Estimated by a model fitted to DFT

estimated HSE06 run on 2H-molybdenum(IV) sulfide (space group P6_3/mmc), Zn(Mo)–Ti(Mo) pair (remark: shallow levels aren't counted) finished: acceptor level (0/-) above Ev = 0.05 eV
ML-predicted HSE06 run on zinc blende gallium monoarsenide, As(i)–Ta(Ga) pair (remark: shallow levels aren't counted) finished: acceptor level (0/-) above Ev = 1.06 eV
ML-predicted HSE06 run on C (space group Fd-3m), Te on C's site next to interstitial C (remark: shallow levels aren't counted) finished: double donor level (2+/+) above Ev = 0.93 eV
estimated HSE06 run on cubic zinc(II) sulfide, Be(i)–Ag(Zn) pair (remark: shallow levels aren't counted) finished: transition level (+/-) above Ev = 3 eV